Within ML-r2SCAN and r2SCAN+rVV10, AlTe in P-4n2 is found to have a static relative permittivity of 8.8.

Within ML-HSE06, BaLa2O5Zn in #140 is found to have a static relative permittivity of 30.4.

Cu2DyO6Sb in #14 was studied in ML-r2SCAN+rVV10, where its static relative permittivity equals 14.2.

Within ML-r2SCAN+U, with HSE06's ε∞, B2O5Ti in #62 is found to have a static relative permittivity of 10.3.

Within ML-r2SCANh, BeHgP4Si2 in #82 is found to have a static relative permittivity of 11.8.

O8ScTa2Y in #119 was studied in ML-r2SCAN, where its static relative permittivity equals 31.5.

Within ML-r2SCAN and HSE06, BC3Li3O9 in #40 is found to have a static relative permittivity of 4.68.

Within ML-r2SCAN, LuMgMoNaO6 in #4 is found to have a static relative permittivity of 17.7.

CaO6TeZr in #149 was studied in ML-r2SCAN, where its static relative permittivity equals 12.1.

Mg3S2Se in #122 was studied in ML-r2SCAN and r2SCAN+rVV10, where its static relative permittivity equals 6.32.

In2BiAsSe8 in I4/m was studied in ML-r2SCANh, where its static relative permittivity equals 37.3.

Within ML-r2SCAN and r2SCAN+rVV10, BaS3Th in #63 is found to have a static relative permittivity of 16.0.

CuScTi10O22 in C2/m was studied in ML-r2SCAN+U and HSE06, where its static relative permittivity equals 28.7.

Within ML-r2SCAN, with PBEsol+U's ε∞, Cd2InSe8V3 in #166 is found to have a static relative permittivity of 17.1.

AsO5P in #92 was studied in ML-r2SCAN, where its static relative permittivity equals 8.0.

Within ML-r2SCAN, B2Ca4HgS7Se in #2 is found to have a static relative permittivity of 13.5.

Within ML-r2SCAN and r2SCAN+rVV10, C6H10N4O8S2Cd in #2 is found to have a static relative permittivity of 4.88.

Within ML-r2SCAN+U and HSE06, Al2Fe6In2NO13 in #32 is found to have a static relative permittivity of 13.7.

Within ML-r2SCAN and r2SCAN+rVV10, CaS4Sc2 in #62 is found to have a static relative permittivity of 17.5.

Within ML-r2SCAN+U and HSE06, CrCu2O5 in #15 is found to have a static relative permittivity of 10.9.

Within ML-r2SCANh, O8SnTi3 in #3 is found to have a static relative permittivity of 40.9.

Within ML-r2SCAN, FeK6Si8 in #2 is found to have a static relative permittivity of 11.2.

Within ML-r2SCAN+U and HSE06, CCrLiNiO12W2 in #2 is found to have a static relative permittivity of 11.2.

Within ML-r2SCAN+U+rVV10 and HSE06, Cl6Cs3LiMn in #1 is found to have a static relative permittivity of 6.7.

BaHgS9Sc2Si2 in #15 was studied in ML-HSEsol, where its static relative permittivity equals 14.5.

Cl3La4NSe3 in #186 was studied in ML-r2SCAN, where its static relative permittivity equals 17.1.

Within ML-r2SCAN, with HSE06's ε∞, Au2BaO2 in #139 is found to have a static relative permittivity of 14.8.

B6Ba6CdHfO18 in #148 was studied in ML-r2SCAN, where its static relative permittivity equals 12.1.

Within ML-PBE0, AlBeO4Sc in #62 is found to have a static relative permittivity of 12.1.

MgMnTe2 in #156 was studied in ML-r2SCAN and r2SCAN+rVV10, where its static relative permittivity equals 7.9.

Within ML-r2SCAN and PBEsol+U, Br2NpO2 in #139 is found to have a static relative permittivity of 15.1.

Within ML-r2SCAN, BrCaF in #129 is found to have a static relative permittivity of 8.7.